Approximate values from a learned model for known or invented materials

## amorphous C0.86H0.14 (2.412 g/cm3)
ML-r2SCAN+rVV10 results
remark: a learned potential made the glass
ΔEf: 0.47 eV per atom

## (001) orthorhombic SrGdCuSe3 surface (space group No. 62), from the bulk band edges
ML-r2SCAN+rVV10 results
ionization potential: 3.21 eV

## Pm-3m SrMg(110) on P63/mmc BaAgP(11-20), fit 2
ML-r2SCAN+rVV10 results
remark: this method failed a lab check
W_sep: 1.23 J/m^2

## tetragonal FeSbO4 (space group No. 109)
ML-DFT-r2SCAN results
isotopically pure average lattice thermal conductivity at 300 K (r2SCAN, BTE): 21.8 W/(m K)

## rhodium (111) bonded to lanthanum indate (100) (orthorhombic perovskite structure)
ML-r2SCAN+rVV10 with HSE06 band edges results
n-type Schottky barrier: 1.84 eV

## Ta2Co/silicon (110) Schottky junction, with segregated Be
ML-DFT-r2SCAN results
specific interfacial energy: 0.31 J/m^2

## Pr2Ru2O7 (space group C2)
ML-r2SCAN+U results
mh*: 4.4 m_0

## (001) orthorhombic Sr2VN3 surface (space group No. 64), from the bulk band edges
ML-DFT-HSE06 results
ionization potential: 4.72 eV

## Cmcm niobium monoboride (010) on I4/mmm indium (110)
ML-r2SCAN+rVV10 results
remark: this method failed a lab check
W_sep: 3.01 J/m^2

## amorphous Sc0.74Nb0.2La0.06O1.7
ML-r2SCAN+rVV10 results
remark: a learned potential made the glass
gravimetric density: 4.37 g/cm3

## Pt(001) on CuAlO2(01−12) (delafossite structure)
ML-r2SCAN+rVV10 with HSE06 band edges results
n-type Schottky barrier: 2.23 eV

## Li4Sc3SbS8 (space group P2/c), neutral S vacancy, S-rich
ML-DFT-r2SCAN results
defect formation enthalpy ΔHf: 3.00 eV

## cubic LuCu3Fe4O12 (space group No. 204), calculated at 300 K
ML-r2SCAN+U results
kL (no isotope scattering): 2.51 W/(m K)

## tetragonal Zn10Cu9Te6 (space group No. 123)
ML-DFT-r2SCAN results
room-temperature resistivity: 36.4 micro-ohm cm

## tetragonal RuTiSiO6 (space group No. 102)
ML-DFT-r2SCAN results
electron effective mass: 4.7 m_0

## LaPb3/SiGe (110) Schottky junction
ML-DFT-r2SCAN results
specific interfacial energy: 0.45 J/m^2